Machine-learning estimates for possibly hypothetical materials (not simulated directly):

O-terminated diamond(100) with a tetraberyllium boride overlayer; ML-r2SCAN with HSE06 band edges (remark: this method failed a lab check); n-type Schottky barrier 2.77 eV
amorphous SiO2/HfO2 with an oxide layer of 75% La and 25% W; ML-r2SCAN (remark: a learned potential made the glass; this method failed a lab check; the HfO2 is largely crystalline); shift in threshold voltage -0.503 V
intermetallic LiHgPd3Pt3 (space group No. 65); ML-r2SCAN; K0 173 GPa
I4/mmm In(001) on P4/nmm ThOS(001); ML-r2SCAN+rVV10 with HSE06 band edges (remark: this method failed a lab check); n-type Schottky barrier -0.25 eV